Estimated by a model fitted to DFT

ML-r2SCAN+rVV10 gives a cubic SrHg(100)/cubic ZrO2(110) junction (remark: this method failed a lab check: work of separation) an interfacial work of separation of 1.21 J m-2. ML-r2SCAN+rVV10 predicts that Cmcm HfTe5(021) on I4/m CsAgO(101) (remark: this method failed a lab check: work of separation) has an interfacial work of separation of 0.39 J m-2. ML-r2SCAN+rVV10 gives a cubic TmAu(110)/orthorhombic RuB2(110) junction an interfacial work of separation of 3.2 J m-2. ML-r2SCAN+rVV10 gives an orthorhombic AlGaN2(010) [wurtzite (10-10)]/tetragonal RbAlF4(100) junction an interfacial work of separation of 0.89 J m-2. ML-r2SCAN+rVV10 predicts that Fd-3m ZrMo2(111) on P63/mmc Ta2GaC(0001) has an interfacial work of separation of 6.23 J m-2. ML-r2SCAN+rVV10 predicts that a cubic V3Ge(110)/cubic InSb(100) junction (remark: this method failed a lab check: work of separation) has an interfacial work of separation of 2.95 J m-2. ML-r2SCAN+rVV10 predicts that an orthorhombic CoGe2(111)/hexagonal Ru(0001) junction has an interfacial work of separation of 3.49 J m-2. ML-r2SCAN+rVV10 gives a cubic HfB12(111)/rhombohedral Ga2O3(0001) junction (remark: this method failed a lab check: work of separation) an interfacial work of separation of 2.08 J m-2. ML-r2SCAN+rVV10 gives a cubic RuAl(110)/rhombohedral Ag3AsSe3(11-20) junction (remark: this method failed a lab check: work of separation) an interfacial work of separation of 1.91 J m-2. ML-r2SCAN+rVV10 gives a tetragonal MnPt(110)/tetragonal TiGa3(101) junction an interfacial work of separation of 3.41 J m-2. ML-r2SCAN+rVV10 gives an orthorhombic Cu3Sn(100)/hexagonal LiO(0001) junction (remark: this method failed a lab check: work of separation) an interfacial work of separation of 0.99 J m-2. ML-r2SCAN+rVV10 predicts that a tetragonal Sr2ZnN2(001)/cubic MgO(100) junction has an interfacial work of separation of 0.51 J m-2. ML-r2SCAN+rVV10 predicts that P63/mmc Ho(0001) on P-3m1 Ta2C(0001) has an interfacial work of separation of 3.57 J m-2. ML-r2SCAN+rVV10 gives an orthorhombic Cu3Al(001)/rhombohedral Ni3Se2(10-11) junction an interfacial work of separation of 1.58 J m-2. ML-r2SCAN+rVV10 gives a cubic Li(110)/TiSi2(001) (Cmcm) junction an interfacial work of separation of 1.91 J m-2. ML-r2SCAN+rVV10 predicts that Im-3m Ta(110) on Pbca ZnAs(001) (remark: this method failed a lab check: work of separation) has an interfacial work of separation of 2.68 J m-2. ML-r2SCAN+rVV10 gives a cubic Mo3Ga(100)/cubic SrS(100) junction (remark: this method failed a lab check: work of separation) an interfacial work of separation of 1.07 J m-2. ML-r2SCAN+rVV10 predicts that Ti(0001) on LaGaO3(120) (orthorhombic perovskite structure) (remark: this method failed a lab check: a work of adhesion's change between two substrates) has an interfacial work of separation of 3.28 J m-2. ML-r2SCAN+rVV10 predicts that a cubic BeTe(110)/tetragonal ZnGeAs2(101) junction has an interfacial work of separation of 0.58 J m-2. ML-r2SCAN+rVV10 predicts that Cmcm TiSi2(001) on P63/mmc Ti2InN(0001) has an interfacial work of separation of 4.3 J m-2. ML-r2SCAN+rVV10 predicts that a tetragonal V3S(110)/cubic ZrN(100) junction has an interfacial work of separation of 3.51 J m-2. ML-r2SCAN+rVV10 predicts that Pm-3m SrHg(100) on Fm-3m Ca(111) has an interfacial work of separation of 1.46 J m-2. ML-r2SCAN+rVV10 gives a cubic LaMg3(100)/cubic LiZn(111) junction an interfacial work of separation of 1.4 J m-2. ML-r2SCAN+rVV10 predicts that a monoclinic MgV2O6(001)/monoclinic Y2GeO5(20-1) junction has an interfacial work of separation of 1.12 J m-2.